Surrogate-model predictions for materials that may not exist (not calculations).

Crystal  Space group  Functional  Remark  Highest-frequency Γ mode without LO–TO splitting [cm⁻¹]
Lu2MnO3(CN2)  P-6m2  ML-r2SCAN+rVV10  without LO-TO splitting  2172
FeNb2BiS3  Cm  ML-r2SCAN+U  without LO-TO splitting  399
Al2ZrO5  Cmcm  ML-r2SCAN  without LO-TO splitting  859
La3ScBeS7  P63  ML-r2SCAN  without LO-TO splitting  507